Estimated by a model fitted to DFT

| Formula | Theory | Work of separation [J/m²] |
|---|---|---|
| orthorhombic ditungsten carbide (010)/tetragonal titanium aluminide (001) junction | ML-r2SCAN+rVV10 | 5.39 |
| cubic zirconium nitride (100)/orthorhombic iridium monosilicide (010) junction | ML-r2SCAN+rVV10 | 2.58 |
| AlB2-type yttrium disilicide (10-10)/α-Ta(110) junction | ML-r2SCAN+rVV10 | 3.82 |
| tetragonal dinickel boride (101)/hexagonal YCu5(10-10) junction | ML-r2SCAN+rVV10 | 3.64 |